Properties predicted by machine learning for materials that may not exist (not calculations):

ML-HSE06+SOC run on SiGe (Ge fraction 0.875)/SiGe (Ge fraction 0.78125) heterojunction on a (001) Si0.25Ge0.75 substrate (remark: this method failed a lab check) finished: conduction band offset Ec(Si0.21875Ge0.78125) − Ec(Si0.125Ge0.875) = 0.0 eV
ML-HSE06+SOC run on GaAs/ZnS0.625Se0.25Te0.125 heterojunction on a (001) In0.625Al0.375P substrate (remark: this method failed a lab check) finished: conduction band offset Ec(ZnS0.625Se0.25Te0.125) − Ec(GaAs) = 0.3 eV
ML-HSE06+SOC run on In0.625Al0.375As0.875P0.125/In0.5Al0.0625Ga0.4375As on InP(110) (remark: this method failed a lab check) finished: conduction band offset Ec(In0.5Al0.0625Ga0.4375As) − Ec(In0.625Al0.375As0.875P0.125) = -0.3 eV
ML-HSE06+SOC run on InAs/In0.9375Al0.0625P on GaAs(110) (remark: this method failed a lab check) finished: conduction band offset Ec(In0.9375Al0.0625P) − Ec(InAs) = 0.6 eV